compound & space group & case & theory & remark & result \\
\hline
monoclinic Ag₅I₂F₃ & C2/m & - & ML-r²SCAN & - & effective mass of holes 1.1 m_e \\
cubic zinc selenide (111)A/orthorhombic distrontium silicide (001) stack & - & - & ML-r2SCAN+rVV10 with HSE06 band edges & - & valence band lineup (ZnSe measured from Sr₂Si) -1.5 eV \\
glassy Hf₀.₇Al₀.₁₈Y₀.₁₂O₁.₅₈₆N₀.₁₇₆ & - & - & ML-r2SCAN with HSE06's shift & a learned potential made the glass; this method failed a lab check & predicted optical band gap Eg from the Tauc plot 4.4 eV \\
monoclinic K₆BaCa₂Sn₃Se₁₂ & C2/c & - & ML-r2SCAN+rVV10 & - & effective mass of holes 3.0 m_e \\
platinum(110)/1L phosphorene contact & - & - & ML-r2SCAN+rVV10 with HSE06 band edges & this method failed a lab check & n-type Schottky barrier height 0.4 eV \\
CaAl₂ contact on cadmium telluride (110) & - & - & ML-r²SCAN & - & interfacial energy γ -0.4 J/m^2 \\
amorphous Ge30Sb21S25Te24 & - & - & ML-r2SCAN+rVV10 & a learned potential made the glass & Young's modulus E 27 GPa \\
orthorhombic Mg₂PN₃(1 0 0) surface & Cmc2₁ & from the bulk band edges & ML-r²SCAN & - & ionization energy 3.7 eV \\